Please note that all values here are machine-learned estimates of the indicated method's results, not actual calculations or measurements. Some random noise has been added.

System: Pt(111) on baddeleyite-type HfO2(001) with N at an areal density of 2.8 nm^-2 trapped beneath the film (remark: not checked against measurements); functional: surrogate r2SCAN; interfacial work of separation: 0.62 J/m2.
What does surrogate r2SCAN give for the separation energy per unit area (after relaxation, impurity kept on the side that minimizes the energy) of an overlayer of Au(111) on HfN(110) (rock salt structure) with an amount of B equivalent to 1/3 ML at the buried interface (remark: not checked against measurements)? 2.8 J/m2.
Based on surrogate r2SCAN+rVV10, the impurity-modified work of separation for rutile-type TiO2(101) coated with Ni(111), with C at a dose of 6.7e14 cm^-2 at the boundary (remark: this method failed a lab check: a work of adhesion's change between two substrates) is estimated at about 1.0 J/m².
Note that the surrogate r2SCAN+rVV10 work of separation after relaxation for Al-ended 211 MAX-type Ti2AlC(0001) coated with Ca(111), with a sheet density of 5.2e14 F atoms per cm² at the boundary (remark: this method has passed no lab check, and failed one on pairs that react) is 1.43 J/m2.
With the surrogate r2SCAN functional, the relaxed work of adhesion for ZrO2(210) (polar orthorhombic hafnia structure) coated with Hf(0001), with H at 0.58 monolayer coverage at the boundary (remark: not checked against measurements) works out to about 1.6 J/m2.
[surrogate r2SCAN+rVV10] The relaxed film-substrate work of separation for the CoAl(110)/V-ended VB2(0001) (aluminium diboride structure) interface after the addition of C impurities at 2.4e14 cm⁻² (remark: this method has passed no lab check, and failed one on pairs that react) is 4.94 J/m².
The surrogate r2SCAN value of the relaxed separation work (lower of the values for leaving the impurity on the film or on the substrate) for Pt(001) in contact with RuO2(100) (rutile structure) across an interface containing Si impurities at 4.8e14 cm⁻² (remark: not checked against measurements) is about 1.58 J/m².
Surrogate r2SCAN work of separation after relaxation for the Cu(111)/TaN-ended ε-TaN-type TaN(11-21) interface with 5.7 atoms/nm² of N (remark: not checked against measurements): about 1.3 J/m2.
Density functional theory with surrogate r2SCAN+rVV10 puts the impurity-modified work of separation for CaZrO3(001) (orthorhombic perovskite structure) covered first with O at an areal density of 6.5 nm^-2 and then with TiAl(101) (remark: this method failed a lab check: a work of adhesion's change between two substrates) at about 1.5 J/m2.
For the interface between Ru(0001) and Zr-ended orthorhombic perovskite-type CaZrO3(010) containing H impurities at 7.3e14 cm⁻² (remark: this method failed a lab check: a work of adhesion's change between two substrates), the relaxed work of separation at the surrogate r2SCAN+rVV10 level of theory is about 0.98 J/m².
For Si2N2O(110) (sinoite structure) coated with Cr(110), with a sheet density of 4.6e14 N atoms per cm² at the boundary (remark: this method failed its lab check), the interfacial work of separation (both surfaces relaxed, impurity retained by the one that binds it more strongly) expected from surrogate r2SCAN+rVV10 is about 1.8 J/m2.
Applied to an overlayer of Ru(0001) on Ti-ended tetragonal perovskite-type PbTiO3(100) with an amount of B equivalent to 0.45 ML at the buried interface (remark: this method failed a lab check: a work of adhesion's change between two substrates), surrogate r2SCAN+rVV10 gives the relaxed work of separation (impurity left on the energetically preferred surface) as 2.80 J/m2.
With the surrogate r2SCAN functional, the relaxed interfacial work of separation for the Au(001)-on-VB(111) (CrB structure) interface carrying a sheet density of 5.7e14 H atoms per cm² (remark: not checked against measurements) works out to 1.72 J/m².
If surrogate r2SCAN is used for the Cr(110)/CrB-type YSi(111) interface after the addition of a sheet density of 4.8e14 Cl atoms per cm² (remark: not checked against measurements), the resulting relaxed work of separation (cost per unit area of detaching the film, with the impurity on the more favourable face) is 1.1 J/m2.
Within surrogate r2SCAN+rVV10, the relaxed interfacial work of separation for Ag(111) on LaInO3(010) (orthorhombic perovskite structure) with 1.1e15 atoms/cm² of F between them (remark: this method failed a lab check: a work of adhesion's change between two substrates) comes to 2.1 J/m2.
Estimated relaxed work of separation (impurity left on the energetically preferred surface) for Cu(001) on CoSi(110) (FeSi structure) with 12.9 atoms of Mn per square nanometre where the two meet (remark: not checked against measurements) (surrogate r2SCAN): about 2.94 J/m².
With exchange and correlation described by surrogate r2SCAN, the relaxed separation energy per unit area for the interface between In(101) and Al-ended aluminium diboride-type AlB2(0001) containing 2.9 atoms/nm² of F (remark: not checked against measurements) is 0.4 J/m².
